Estimates, from a fitted model

BeZnGa2Ag2Te6: ML-estimated average atomic volume = 27.4 Å³/atom

Per our discussion, Sr2Mo3O12 has an ML-estimated average atomic volume of 15.1 Å³ per atom.

Mg7Ge2H6O14? ML-estimated volume per atom is 8.20 Å³.

For Rb2GeBr6: ML-estimated average atomic volume ≈ 32 Å^3

Ca2Ni12Sb7; ML-estimated average atomic volume; 15.7 Å³

In contrast, Eu(AsIr)2 (No. 154) has an ML-estimated volume per atom of 19.84 Å³.

Short answer: ML-estimated volume per atom of NaLu3P3Au4 is 18.97 Å³.

The ML-estimated atomic volume exhibited by lutetium gallium garnet is 11.32 Å³.

The standard ML-estimated volume per atom of YbSiInO5 is 12.2 Å³.

LiHgSiHO4; ML-estimated volume per atom; 11.42 Å³